Rough figures, taken from calculations and perturbed at random

crystal & space group & case & theory & remark & result \\
\hline
quartz (SiO$_{2}$) & P3$_{2}$21 & silicon-site magnesium complexed with silicon-site phosphorus & approximate DFT-HSE06 & the host may rearrange around Mg_Si–P_Si(+1); the host may rearrange around Mg_Si(0) & binding energy (positive if they attract) (Mg_Si(0) + P_Si(+1) → Mg_Si–P_Si(+1)) 0.9 eV \\
sapphire (Al$_{2}$O$_{3}$) & - & aluminum-site hafnium complexed with an oxygen self-interstitial & approximate DFT-HSE06 & - & binding energy (positive if they attract) (between neutral defects) 3.81 eV \\
ferroelectric orthorhombic HfO$_{2}$ & - & oxygen-site carbon complexed with oxygen-site fluorine & approximate DFT-HSE06 & the host may rearrange around C_O–F_O(+7); C_O–F_O(+7) may not be converged; the host may rearrange around C_O–F_O(+5); C_O–F_O(+5) may not be converged & transition level below conduction band (+7/+5) 3.92 eV \\
diamond cubic Si & Fd-3m & Ga on Si's site next to a vacancy of Si & approximate DFT-HSE06 & at or just beyond a band edge in HSE06 & transition level below conduction band (-1/-2) -0.25 eV \\